Estimates, from a fitted model

# ML-estimated Debye temperature [K]; ML-estimated fusion temperature [K]
B4Sb = 711 1876
V3CrPb = 328 1527
Zn0.672Al0.168Ni0.18Pt0.98 = 288 1519
Ca2Sn3Rh = 249 1305
Sb2Cu (I4/mmm, no. 139) = 234 755
CoIn = 303 1304
DyNdSn = 226 2013
LaPdSb = 225 1637
ReI2.94F0.06 (P21/m) = 105 664
Sc18Ca12SnBr4 = 287 1378
LaB2Fe2 = 444 1750
Ba14In4Ag2N7 = 175 1119
Mg3Rh2Ge3O12 = 543 1849
CaCr2As2 = 274 1530
CaCrGe3 = 310 1140
Mn3Si2S6 (P-31c, no. 163) = 281 1294
Ti1.8Fe1.2O = 475 1793
CsRh = 100 750
Hf0.96Zr0.04N0.97O0.01 = 436 3535
BiMnTe = 141 990
KIn9As2 (P6/mmm, no. 191) = 151 592
Sr4In21Pd10 = 229 1098
BaAu1.06Ge2.94 = 260 1170
Pt7Li3 = 270 1590